# Learned estimates of DFT results for materials that may not exist (not simulated directly)

When 1L Bi2Te3 in contact with graphite is calculated with ML-r2SCAN+rVV10 with HSE06 band edges (remark: this method failed a lab check), the electron injection barrier is -0.40 eV. When YNiAu3 (space group Pm-3m, cubic) is calculated with ML-r2SCAN, the ωp is 4.19 eV. We ran ML-r2SCAN on SmTmMo3O12 (space group Immm) (remark: without LO-TO splitting) and found that its highest-frequency Γ mode without LO–TO splitting is 1003 cm-1. When KAlBH16N5 (space group P-1, triclinic) is calculated with ML-HSE06, the high-frequency dielectric constant is 2.29.